{"formula": "LiO3Ta", "sg": "R3c, No. 161", "case": "Cl_O", "xc": "ML-r2SCAN with HSE06 band edges", "remark": "further charges may be stable", "(1+/0) CTL above the VBM [eV]": 4.9}
{"formula": "KZnP", "sg": "P4/nmm", "case": "Zn on P's site", "xc": "ML-HSE06 hybrid DFT", "remark": "further charges may be stable", "(1+/0) CTL above the VBM [eV]": 0.7}
{"formula": "orthorhombic LaLuO3", "case": "Y_Lu", "xc": "ML-r2SCAN with HSE06 band edges", "remark": "further charges may be stable", "(1+/0) CTL above the VBM [eV]": 0.5}
{"formula": "O3W", "sg": "P-1, No. 2", "case": "F_O", "xc": "ML-HSE06 hybrid DFT", "remark": "further charges may be stable", "(1+/0) CTL above the VBM [eV]": 2.9}
{"formula": "BaGeO26P6Ti4", "sg": "P2/c, No. 13", "case": "Va_O", "xc": "ML-r2SCAN with HSE06 band edges", "remark": "further charges may be stable", "(1+/0) CTL above the VBM [eV]": 3.6}
{"formula": "MgAl4Sb4Te", "sg": "R3m", "case": "Al vacancy", "xc": "ML-r2SCAN with HSE06 band edges", "remark": "further charges may be stable", "(1+/0) CTL above the VBM [eV]": 0.3}
{"formula": "Cu2GdO4Sc", "sg": "P-1, No. 2", "case": "H_i", "xc": "ML-HSE06 hybrid DFT", "remark": "further charges may be stable", "(1+/0) CTL above the VBM [eV]": 1.5}
{"formula": "CoO6Pb2Ta", "sg": "Fm-3m, No. 225", "case": "As_Pb", "xc": "ML-DD-RSH-CAM", "remark": "further charges may be stable", "(1+/0) CTL above the VBM [eV]": 2.9}
{"formula": "O4ScTa", "sg": "Pnc2, No. 30", "case": "W_Ta", "xc": "ML-DD-RSH-CAM", "remark": "further charges may be stable", "(1+/0) CTL above the VBM [eV]": 4.1}
{"formula": "BiPSnSr2", "sg": "P1, No. 1", "case": "P_Sn", "xc": "ML-r2SCAN+rVV10 with HSE06 band edges", "remark": "further charges may be stable", "(1+/0) CTL above the VBM [eV]": 0.6}
{"formula": "Rb2AgTaS4", "sg": "Fddd", "case": "Rb on Ag's site", "xc": "ML-r2SCAN+rVV10 with HSE06 band edges", "remark": "further charges may be stable", "(1+/0) CTL above the VBM [eV]": 0.4}
{"formula": "Al2S3", "sg": "I41/amd, No. 141", "case": "Si_Al", "xc": "ML-HSE06 hybrid DFT", "remark": "further charges may be stable", "(1+/0) CTL above the VBM [eV]": 2.2}
{"formula": "AgGaO2", "sg": "R-3m", "case": "Cl on O's site", "xc": "ML-r2SCAN with HSE06 band edges", "remark": "further charges may be stable", "(1+/0) CTL above the VBM [eV]": 2.0}
{"formula": "Li5O5Ta", "sg": "C2/m, No. 12", "case": "Co_Li", "xc": "ML-HSE06 hybrid DFT", "remark": "further charges may be stable", "(1+/0) CTL above the VBM [eV]": 4.1}
{"formula": "BeCdP4Si2", "sg": "I-4, No. 82", "case": "Li_Cd", "xc": "ML-HSE06 hybrid DFT", "remark": "further charges may be stable", "(1+/0) CTL above the VBM [eV]": 0.1}
{"formula": "Rb4S5Se", "sg": "Pmc21, No. 26", "case": "S_i", "xc": "ML-HSE06 hybrid DFT", "remark": "further charges may be stable", "(1+/0) CTL above the VBM [eV]": 0.4}
{"formula": "Ag2VO2(PO4)", "sg": "P-1", "case": "P vacancy", "xc": "ML-r2SCAN with HSE06 band edges", "remark": "further charges may be stable", "(1+/0) CTL above the VBM [eV]": 0.5}
{"formula": "AlGa3O6", "sg": "P-1, No. 2", "case": "I_O", "xc": "ML-HSE06 hybrid DFT", "remark": "further charges may be stable", "(1+/0) CTL above the VBM [eV]": 4.5}
{"formula": "BiCu2LaO2Se2", "sg": "P4mm, No. 99", "case": "Cl_O", "xc": "ML-r2SCAN with HSE06 band edges", "remark": "further charges may be stable", "(1+/0) CTL above the VBM [eV]": 1.0}
{"formula": "wurtzite-derived N4WZn3", "case": "Ni_Zn", "xc": "ML-DD-RSH-CAM", "remark": "further charges may be stable", "(1+/0) CTL above the VBM [eV]": 1.1}
{"formula": "As2BeGa4P2Se", "sg": "R-3m, No. 166", "case": "Va_As", "xc": "ML-DD-RSH-CAM", "remark": "further charges may be stable", "(1+/0) CTL above the VBM [eV]": 0.7}
{"formula": "AgGaS5Zn3", "sg": "P1, No. 1", "case": "N_S", "xc": "ML-DD-RSH-CAM", "remark": "further charges may be stable", "(1+/0) CTL above the VBM [eV]": 0.4}
{"formula": "CdK4PSb", "sg": "R3m, No. 160", "case": "Cd_i", "xc": "ML-r2SCAN with HSE06 band edges", "remark": "further charges may be stable", "(1+/0) CTL above the VBM [eV]": 0.9}
{"formula": "O2Sn", "sg": "Pbcn, No. 60", "case": "Cl_O", "xc": "ML-r2SCAN with HSE06 band edges", "remark": "further charges may be stable", "(1+/0) CTL above the VBM [eV]": 3.1}